# Surrogate-model predictions for materials that may not exist (not simulated directly)

[ML-r²SCAN] Rh2Sn on AlGaN2(10-10): interface energy = 1.90 J/m²
[ML-r²SCAN] Zr3In on CdZnTe2(001): interface energy = 0.00 J/m²
[ML-r²SCAN] TiRe on zinc oxide (10-10): interface energy = -0.64 J/m²
[ML-r²SCAN] chromium monoboride on InGaP2(001): interface energy = 1.77 J/m²
[ML-r²SCAN] ZrPd3 on cadmium selenide (0001): interface energy = 0.85 J/m²
[ML-r²SCAN] RuB2 on ZnTe(110): interface energy = 1.55 J/m²
[ML-r²SCAN] PdZn on aluminum antimonide (001): interface energy = 0.43 J/m²
[ML-r²SCAN] vanadium aluminum carbide on 3C-SiC(110): interface energy = 1.59 J/m²
[ML-r²SCAN] YTe on SiGe(001): interface energy = 0.25 J/m²
[ML-r²SCAN] AuSn on F-terminated diamond(110): interface energy = -4.12 J/m²
[ML-r²SCAN] Zr2Ag on silicon(001), with O segregation: interface energy = -1.69 J/m²
[ML-r²SCAN] TaPd2 on aluminum antimonide (110): interface energy = 0.15 J/m²
[ML-r²SCAN] cobalt aluminide on SiGe(001): interface energy = 1.17 J/m²
[ML-r²SCAN] Mg3La on gallium nitride (10-10): interface energy = -0.33 J/m²
[ML-r²SCAN] NbAl3 on ZnO(000-1): interface energy = -3.30 J/m²
[ML-r²SCAN] gold on indium arsenide (001): interface energy = 0.51 J/m²